(0001) Ge3Te4 surface (R-3m, No. 166) by ML-r2SCAN+D4 => electron work function 4.9 eV
Cu2SnS3(010) with a 1T'-MoTe2(001) overlayer by ML-r2SCAN+rVV10 with HSE06 band edges (remark: this method failed a lab check) => electron injection barrier 0.0 eV
amorphous Sb18Se82 (at.%) by ML-r2SCAN+D3 (remark: a learned potential made the glass) => predicted gap without tail states 1.1 eV
amorphous Si3As29Te19Se49 (at.%) by an ML model of a learned potential => density 4.5 g/cm^3
CoLa15O16Se4S8 (Pmm2, No. 25) by ML-r2SCAN => predicted energy band gap 1.0 eV
Ni2SrF8 (C2, No. 5) by ML-r2SCAN+U => enthalpy of formation -2.5 eV per atom
TiV4Ag6F22 (P1), (012) surface by ML-r2SCAN => E_surf 0.4 J/m^2
(101) GaIn2LaN4 surface (I-42m, No. 121), from the bulk band edges by ML-HSE06 => E_vac − E_VBM 3.9 eV
Ca4PSe2Br (P2/m, No. 10) by ML-r2SCAN+rVV10 => electron band mass 0.4 m_e
NbIr(101)/IrAs3(110) interface by ML-r2SCAN+rVV10 (remark: this method failed a lab check) => work of interfacial separation 3.1 J/m^2
amorphous Si0.77Ca0.23O0.742N0.685 by ML-r2SCAN with HSE06's shift (remark: a learned potential made the glass; this method failed a lab check) => predicted optical band gap Eg from the Tauc plot 5.2 eV
Nb2OS2 (I4/mmm, No. 139) by ML-r2SCAN+rVV10 => enthalpy of formation -1.6 eV per atom
Ag(001)/V-ended V3Si(111) interface by ML-r2SCAN+rVV10 (remark: this method failed a lab check) => work of separation (WoS) 2.6 J/m^2
Ag3Ge4SbPd8 (Pm-3, No. 200) by ML-r2SCAN => predicted energy band gap 0.0 eV
PbTiO3/Ba0.5Ca0.5Sn0.25Ge0.75O3 on AgTa0.25Nb0.75O3(001) by an ML model of a dielectric-dependent hybrid+SOC (remark: this method failed a lab check) => VBO (PbTiO3 relative to Ba0.5Ca0.5Sn0.25Ge0.75O3) 1.4 eV
Pd3Mo3In2Hf4Y6C11 (Cm, No. 8) by ML-r2SCAN => enthalpy of formation -0.6 eV per atom
AgRh4Zr (F-43m, No. 216), neutral vacant zirconium site, Zr-rich by ML-r2SCAN => formation energy 4.8 eV
PtS2 (R-3m), Cr on Pt's site by ML-r2SCAN+rVV10 with HSE06 band edges (remark: further charges may be stable) => E(−1/0) - E_VBM 0.9 eV
amorphous (ZrO2)0.74(MgO)0.26 by ML-r2SCAN+rVV10 (remark: a learned potential made the glass) => energy of formation from the elements -3.5 eV per atom
film of W3Tl on a-ZrO2 by ML-r2SCAN (remark: a learned potential made the glass) => unrelaxed work of separation 0.9 J/m^2
MnPr2BaSe5 (I4/mcm, No. 140) by ML-r2SCAN => enthalpy of formation -2.0 eV per atom
MgCa2O2I2 (C2/m, No. 12) by ML-HSEsol => εs 11
CaMg4ZnN4 (P212121) by ML-G0W0 with spin-orbit coupling => predicted energy band gap 2.9 eV
amorphous (SiO2)0.54(BaO)0.46 by ML-r2SCAN+rVV10 (remark: a learned potential made the glass) => Young modulus 53 GPa
SnCd8Zn27Se36 (P-4m2, No. 115) by ML-HSEsol => predicted energy band gap 1.0 eV
In0.0625Al0.3125Ga0.625Sb/Al0.25Ga0.75P on InAs0.4375Sb0.5625(001) by ML-HSE06+SOC (remark: this method failed a lab check) => VBO (In0.0625Al0.3125Ga0.625Sb relative to Al0.25Ga0.75P) 0.3 eV
(101) RbPd5Se surface (P4/mmm, No. 123) by ML-RPBE => ΔE_H (RPBE) -0.5 eV
Zr2SeS3 (C2/m, No. 12), chlorine replacing sulfur by ML-r2SCAN+rVV10 with HSE06 band edges (remark: further charges may be stable) => E(0/+1) - E_VBM 1.3 eV
Zr4NiRu (P4/mmm) by ML-r2SCAN => ħω_p 3.9 eV
Rb3Rh2I9 (R3m) by ML-r2SCAN+rVV10 => predicted energy band gap 0.9 eV
CaSnO3/LaScO3 interface (substrate: BaTi0.5Ge0.5O3(001)) by an ML model of a dielectric-dependent hybrid+SOC (remark: this method failed a lab check) => CBO (LaScO3 relative to CaSnO3) 2.1 eV
CaGeP2O8 (C2/c, No. 15) by ML-r2SCAN => electron band mass 0.7 m_e